Machine-learning estimates, not calculations

The As interstitial [0] in silicon was studied in ML-estimated HSE06, where its migration energy equals 0.3 eV.